- Na$_4$Al$_3$Ge$_3$O$_{12}$Cl sodalite: ML-r2SCAN elastic constant (C44) 31 GPa
- PtHfSe4 [P2/m]: ML-r²SCAN+rVV10 predicted least direct gap 0.6 eV
- CuPd$_5$S$_8$ [No. 12]: ML-r2SCAN cohesive energy 3.7 eV/atom
- Be$_{13}$Si$_2$Pt$_3$C [No. 4]: ML-r2SCAN density 7.1 g/cm³
- Ba$_2$Pt$_3$InSi$_4$ [No. 115], V$_{Si}$[0], Si-rich: ML-r2SCAN change of net moment 0.0 μB
- ScSrZn$_6$ [No. 38]: ML-r2SCAN reflectance (550 nm) 60 %
- AsPSe$_3$ [No. 34]: ML-r²SCAN+rVV10 elastic constant (C11) 36 GPa
- EuZnGeS4 [Fddd]: ML-r2SCAN colour CIELAB (L*) 50
- Zr(P$_2$S$_6$)$_2$ [No. 88]: ML-r2SCAN predicted least direct gap with spin-orbit coupling 2.0 eV
- Rh$_5$IrPd$_2$ [No. 139]: ML-r2SCAN density 14 g/cm³
- Hf4Bi3 [I-43d]: ML-r2SCAN cohesive energy with spin-orbit coupling 4.3 eV/atom
- Rb$_2$LiCoF$_6$ [No. 166]: ML-r²SCAN+U largest atomic moment 2.8 μB